# Values estimated by a neural network for possibly hypothetical materials

- amorphous B55Si45 (mass density 2.283 g cm⁻³): ML-r2SCAN+rVV10 (remark: a learned potential made the glass) modulus of elasticity 160 GPa
- RbTbCdTe3 (I-42m), (001) surface: ML-DFT-r2SCAN E_surf 0.26 J m-2
- BaMn2Sb2 (I4/mmm, No. 139), Sb vacancy: ML-r2SCAN with HSE06 band edges (remark: further charges may be stable) (0/−) CTL above the VBM 0.78 eV
- OSr (Fm-3m, No. 225), Sr vacancy hopping, ion charge: 2, path: the easiest: ML-HSE06 on a learned potential's paths diffusion energy barrier 1.72 eV
- Ge3Ru2Tb3 (Cmcm, No. 63): ML-DFT-r2SCAN shear elastic modulus 60 GPa
- C7Re2W5 (C2, No. 5), (001) surface plane: ML-DFT-r2SCAN E_surf 3.45 J m-2
- Ca3Fe8La4O30Sr9 (P1, No. 1), (110) surface plane: ML-r2SCAN+U E_surf 1.13 J m-2
- amorphous S77Sb14Ge9: ML-r2SCAN+rVV10 (remark: a learned potential made the glass) ΔEf -0.09 eV atom⁻¹
- As2BeMn2 (P4_2/nmc, No. 137), Sb substituting for Mn: ML-r2SCAN+rVV10 with HSE06 band edges (remark: further charges may be stable) (+/0) CTL above the VBM 0.63 eV
- a-Ta0.7Y0.3O2.2/Ge: ML-r2SCAN with hybrid band edges (remark: a learned potential made the glass; this method failed a lab check) conduction band step from the semiconductor to the insulator 2.00 eV
- B10H10O2Se2 (P2_1, No. 4): ML-DFT-HSE06 estimated bandgap energy 4.51 eV
- ML SnSe2 on an Au(100) electrode: ML-r2SCAN+rVV10 unrelaxed work of adhesion 0.96 J m-2
- CaNaP (P-62m, No. 189): ML-HSE06 with spin-orbit coupling where it matters, over all directions average electron effective mass 0.38 m₀
- AuRu8Sc8Zr3 (Cmmm, No. 65): ML-DFT-PBEsol electrical resistivity at 300 K 9.1 uOhm cm
- amorphous Si0.71Ba0.18Ti0.11O0.58N0.83: ML-DFT-r2SCAN (remark: a learned potential made the glass) zero-frequency dielectric constant 10.6
- HgS2Tl2 (P-1, No. 2): ML-DFT-r2SCAN (remark: without LO-TO splitting) highest Γ-point phonon frequency 305 cm-1
- InIr2Li (P6_3/mmc, No. 194), (10-11) surface plane: ML-DFT-r2SCAN E_surf 1.40 J m-2
- Ge4HfTi (F222, No. 22): ML-r2SCAN, quasi-harmonic to first order average linear CTE at 300 K (r2SCAN) 12.0 ×10⁻⁶ K⁻¹
- ML antimonene on a Mo(111) electrode: ML-r2SCAN+rVV10 with HSE06 band edges (remark: this method failed a lab check) Ec − EF at the interface 1.03 eV
- cubic PrN(100) with an orthorhombic CaSO4(001) overlayer: ML-r2SCAN+rVV10 with HSE06 band edges (remark: 4f levels left out) valence band step from the substrate to the film -4.85 eV
- CsRb3Ta4Sb8 (I4/mcm): ML-r2SCAN+rVV10 ħω_p 1.48 eV
- EuCl2 (Pnma), (010) surface: ML-DFT-r2SCAN E_surf 0.38 J m-2
- Ba3Mg2O9Rh (P-3m1, No. 164): ML-DFT-HSE06 estimated bandgap energy 0.08 eV
- IrGa on AlN(10-10): ML-r2SCAN with HSE06 band edges (remark: this method failed a lab check) Ec − EF at the interface 2.82 eV